Machine-learning estimates, not calculations

Q: What does ML-predicted HSE give for a pair made of a missing O atom and Cl at the O position (v_O–Cl_O) in sinoite (Si2N2O) (remark: shallow levels aren't counted)?
A: The E(+/-) - E_VBM is 4.38 eV.

Q: What does ML-estimated HSE give for a pair made of a N interstitial defect and Fe at the Al position (N_i–Fe_Al) in sapphire (Al2O3)?
A: The Eb (positive if bound) for Fe_Al^{0} + N_i^{+} -> (Fe_Al-N_i)^{+} is 0.58 eV.